Calculated results with some random noise added

According to approximate HSE06, Si substituting for Hf paired with a H_i interstitial in HfSiO4 [I41/amd] (remark: the host may rearrange around Si_Hf(+2)) has a binding energy evaluated at the valence band's top of 0.71 eV.
According to approximate HSE06, a nearest-neighbor pair of a missing oxygen atom and nitrogen at an oxygen site in InGaZnO4 [P2/m] (an ordered alloy) has a stabilization energy of the pair in N_O(-1) + v_O(0) → N_O–v_O(-1) of 0.13 eV.
At the approximate r2SCAN level, diffusing He interstitials in charge state 0 in Al2O3 [R-3c] (corundum) shows a migration barrier (in all three dimensions) of 2.22 eV.
According to approximate HSE06, a complex of Be at an Al site and a Sc_Al substitution in 2H-AlN has a binding energy of the complex formed via Be_Al(0) + Sc_Al(0) → Be_Al–Sc_Al(0) of -0.43 eV.
At the approximate HSE06 level, a complex of C in place of one O atom and a C atom occupying an O site in monoclinic ZrO2 (remark: C_O–C_O(+8) has rearranged away from the named sites; C_O–C_O(+8) may not be converged; C_O–C_O(+6) may not be converged; a level of C_O–C_O may be missing) shows a transition level above valence band (+8/+6) of 1.53 eV.
According to approximate HSE06, C replacing a N atom in cubic BN has a ε(+1/0) above the valence band maximum of 0.05 eV.
According to approximate r2SCAN, the interstitial Ge atom with charge +2 in zinc-blende ZnSe has a migration barrier (in all three dimensions) of 0.79 eV.
At the approximate r2SCAN level, the -4 state of Si substituting Hf and migrating via a Hf vacancy in HfO2 [P21/c] (monoclinic) shows a migration barrier (along [1 -1 -1]) of 4.86 eV.
At the approximate HSE06 level, C on Si's site next to a vacancy of N in β-Si3N4 (remark: C_Si–v_N can rearrange into a lower defect) shows an energy of the +3/+1 transition above the valence band top of 0.53 eV.
At the approximate HSE06 level, the Ag_Zn-V_Zn pair in wurtzite ZnO shows a binding energy for Ag_Zn(0) + v_Zn(-2) → Ag_Zn–v_Zn(-2) of 0.55 eV.
According to approximate HSE06, P on the C sublattice in the first coordination shell of N substituting for C in 4H-SiC has a binding energy, neutral complex from neutral partners of 0.25 eV.
At the approximate HSE06 level, the F_O-Ti_Hf pair in Hf0.5Zr0.5O2 in hafnia's polar orthorhombic form, with Hf and Zr in alternate (001) planes shows a binding energy (positive if they attract) (F_O(+1) + Ti_Hf(-1) → F_O–Ti_Hf(0)) of 0.86 eV.
According to approximate HSE06, interstitially diffusing Au [+3] in LaAlO3 (rhombohedral) has an activation energy for migration (in all three dimensions) of 3.02 eV.
At the approximate HSE06 level, a vacancy left by a missing O atom with the Si_Y substitutional defect as its nearest neighbour in cubic Y2O3 [Ia-3] shows a transition level for +1/-1 relative to the VBM of 4.39 eV.
At the approximate HSE06 level, Hf on Ga's site next to Si on Ga's site in β-Ga2O3 shows a binding energy (positive if they attract) (Fermi level at the host's own trapped hole's level) of -0.32 eV.
According to approximate r2SCAN, vacancy-assisted Pt on W sites (with V_W) in W (bcc) has a hopping barrier for long-range diffusion (in all three dimensions) of 1.71 eV.